Surrogate-model predictions

With ML-estimated r²SCAN+rVV10, we obtain for cubic titanium nickel tin (100)/monoclinic lithium orthotantalate (001) a work of separation of 1.2 J/m².
Calculations on cubic Co2MnSi(211)/face-centered cubic platinum(100) with ML-estimated r²SCAN+rVV10 yield a work of separation of 4.6 J/m².